# ML estimates for possibly hypothetical materials (not first-principles results)

Crystal  Theory  Remark  Electron barrier height [eV]
1L-WSSe (S side down) contacted by HfSiS  ML-r2SCAN+rVV10 with HSE06 band edges  this method failed a lab check  0.79